These calculated values have been blurred a little, so none is exact.

For a system consisting of the Cu Σ5(210) grain boundary with substitutional S at the tight site, the approximate r2SCAN meta-GGA GB segregation energy E<sub>seg</sub> per defect is -1.60 eV.
The predicted GB segregation energy E<sub>seg</sub> per defect for a Σ3(112) W grain boundary co-doped with H (interstitial site 1) and Si (spacious substitutional site), using approximate HSE06 (Ansatz, on a learned potential's structure, coarse mesh), is about 0.1 eV.
Within approximate LDA (VASP, on a learned potential's structure, grain ang: 14, mesh ang: 30, relaxed ang: 9), the GB segregation energy E<sub>seg</sub> per defect for the C-decorated Σ3(111) boundary in Mo (interstitial position 1, 2× supercell) comes to about -2.15 eV.
Density functional theory with approximate r²SCAN (Ansatz, on a learned potential's structure, grain ang: 16, mesh ang: 40, relaxed ang: 10) puts the GB segregation energy E<sub>seg</sub> per defect for the Si-doped W Σ3(112) GB (substitution at the open site) at about -0.3 eV.
Note that the approximate r2SCAN meta-GGA GB segregation energy E<sub>seg</sub> per defect for the Σ5(210) Co GB co-doped with C (interstitial position 1) and P (compact substitutional position) in a cell 2 times the base size is -0.62 eV.
Note on the O-doped Cu Σ17(530) grain boundary (interstitial site 1): GB segregation energy E<sub>seg</sub> per defect with approximate HSE06 (VASP, on a learned potential's structure, coarse mesh) is -1.2 eV.
